# Estimates from a network trained on simulations for known or invented materials (not first-principles results)

ML-r2SCAN gives orthorhombic BeGaAgHgGe<sub>10</sub>Te<sub>16</sub> (space group Pmm2, no. 25) an estimated band gap of 0.00 eV. ML-r2SCAN+U+rVV10 gives Cs2Mn2Cl7 (space group Cmmm) an estimated band gap of 0.00 eV. ML-r2SCAN gives monoclinic CaDy<sub>14</sub>TiSe<sub>6</sub>S<sub>18</sub> (space group P2<sub>1</sub>, no. 4) (remark: 4f levels left out) an estimated band gap of 1.14 eV. ML-r2SCAN+rVV10 gives Rb5OBrI2 (space group Immm) an estimated band gap of 1.23 eV. ML-r2SCAN predicts that rhombohedral Y<sub>3</sub>Zn<sub>2</sub>N<sub>4</sub> (space group R-3m, no. 166) has an estimated band gap of 0.00 eV. ML-r2SCAN gives tetragonal TiNb<sub>4</sub>O<sub>5</sub> (space group P4/mmm, no. 123) an estimated band gap of 0.00 eV. ML-r2SCAN+rVV10 predicts that Nb3VNi6Se16 (space group Pbam) has an estimated band gap of 0.00 eV. ML-r2SCAN+rVV10 gives monoclinic LiCrP<sub>2</sub>S<sub>7</sub> (space group C2, no. 5) an estimated band gap of 2.05 eV. ML-r2SCAN predicts that Sr2Al3Ag12Ru7O26 (space group P-1) has an estimated band gap of 0.00 eV. ML-r2SCAN gives triclinic Cd<sub>3</sub>H<sub>12</sub>Ir<sub>2</sub> (space group P1, no. 1) an estimated band gap of 2.83 eV. ML-r2SCAN gives monoclinic La<sub>4</sub>Nd<sub>10</sub>Y<sub>2</sub>Zr<sub>5</sub>Te<sub>36</sub> (space group P2/m, no. 10) (remark: 4f levels left out) an estimated band gap of 0.00 eV. ML-r2SCAN+U gives Na3CaFe2(PO4)3 (space group R-3c) an estimated band gap of 3.22 eV. ML-r2SCAN predicts that tetragonal SrSc<sub>3</sub>SiN<sub>2</sub> (space group P4/nmm, no. 129) has an estimated band gap of 0.00 eV. ML-r2SCAN gives orthorhombic Al<sub>4</sub>ZnFe<sub>4</sub>Re<sub>5</sub> (space group Pmmm, no. 47) an estimated band gap of 0.00 eV. ML-r2SCAN+rVV10 predicts that Ca3Hf2O7 (space group I4/mmm) has an estimated band gap of 4.03 eV. ML-r2SCAN predicts that hexagonal HfTa<sub>2</sub>Ti<sub>2</sub>S<sub>3</sub>N<sub>3</sub> (space group P6<sub>3</sub>/mmc, no. 194) has an estimated band gap of 0.00 eV.